## NaLiBaGeS₄ [I4̄, tetragonal], (103)-oriented surface
ML-r²SCAN+rVV10 results
surface energy per unit area: 0.62 J m⁻²